Estimates for ideal, clean interfaces

formula	functional	remark	result
Al (100) (Fm-3m)/Fe3Al (110) (Fm-3m)	surrogate r2SCAN+rVV10	-	interface separation energy 3.49 J m-2
LaPd3 (110) (Pm-3m)/Lu2Ti2O7 (110) (Fd-3m)	surrogate r2SCAN+rVV10	this method failed a lab check: work of separation	interface separation energy 1.4 J m-2
Pm-3m YbIn(110) on Im-3m Cr(111)	surrogate r2SCAN+rVV10	-	interface separation energy 2.33 J m-2
I41/amd YSi2(001) on R-3m KTbS2(10-11)	surrogate r2SCAN+rVV10	this method failed a lab check: work of separation	interface separation energy 0.57 J m-2
ZnAs (010) (Pbca)/RbLaO2 (10-14) (R-3m)	surrogate r2SCAN+rVV10	-	interface separation energy 0.75 J m-2
Pm-3m HoTl(110) on P-6m2 MoC(10-10)	surrogate r2SCAN+rVV10	-	interface separation energy 3.23 J m-2
P-3m1 HfTe2(0001) on P213 CoSi(111)	surrogate r2SCAN+rVV10	-	interface separation energy 1.23 J m-2
SrNb4O6 (001) (P4/mmm)/Ba3MgNb2O9 (01-11) (P-3m1)	surrogate r2SCAN+rVV10	this method failed a lab check: work of separation	interface separation energy 2.96 J m-2
Fm-3m Ir(111) on P63/mmc CaIn2P2(0001)	surrogate r2SCAN+rVV10	this method failed a lab check: work of separation	interface separation energy 2.89 J m-2
NbGa3 (112) (I4/mmm)/GdNbO4 (010) (C2/c)	surrogate r2SCAN+rVV10	this method failed a lab check: work of separation	interface separation energy 1.24 J m-2
P-6m2 MoP(10-11) on R3c BiAlO3(11-20)	surrogate r2SCAN+rVV10	this method failed a lab check: work of separation	interface separation energy 2.11 J m-2
film of Pt3Sn (111) on MoO2 (−101) (tugarinovite structure)	surrogate r2SCAN+rVV10	this method has passed no lab check, and failed one on pairs that react	work of interfacial separation per unit area 1.21 J m-2
YSi2 (10-11) (P6/mmm)/ZrRh3 (100) (Pm-3m)	surrogate r2SCAN+rVV10	-	interface separation energy 4.56 J m-2
BeO (10-10) (P63mc)/LaCuOSe (100) (P4/nmm)	surrogate r2SCAN+rVV10	-	interface separation energy 1.04 J m-2
TaB2 (10-11) (P6/mmm)/NbTe4 (111) (P4/mcc)	surrogate r2SCAN+rVV10	-	interface separation energy 1.29 J m-2
Er (0001) (P63/mmc)/Zn (10-10) (P63/mmc)	surrogate r2SCAN+rVV10	-	interface separation energy 2.57 J m-2
TiAlN2 (001) (P4/mmm) [rock salt (100)]/ZnRh2O4 (100) (Fd-3m)	surrogate r2SCAN+rVV10	this method failed a lab check: work of separation	interface separation energy 3.9 J m-2
TiSb2 (101) (I4/mcm)/Sn (100) (I41/amd)	surrogate r2SCAN+rVV10	-	interface separation energy 1.05 J m-2
Pm-3m CsPbCl3(110) on Ia-3 La2O3(110)	surrogate r2SCAN+rVV10	-	interface separation energy 0.71 J m-2
F-43m ErNiSb(110) on Ia-3 Tm2O3(110)	surrogate r2SCAN+rVV10	-	interface separation energy 1.73 J m-2
PtCoO2 (0001) (R-3m)/K3Bi (0001) (P63/mmc)	surrogate r2SCAN+rVV10	this method failed a lab check: work of separation	interface separation energy 2.17 J m-2
I23 Bi12SiO20(100) on P43212 ZnP2(001)	surrogate r2SCAN+rVV10	-	interface separation energy 0.94 J m-2
Co2FeAl (110) (Fm-3m)/Ag2ZnSnS4 (001) (I-42m)	surrogate r2SCAN+rVV10	this method failed a lab check: work of separation	interface separation energy 1.03 J m-2
Cmcm CaAg(001) on P-3m1 Ni2In3(0001)	surrogate r2SCAN+rVV10	-	interface separation energy 2.03 J m-2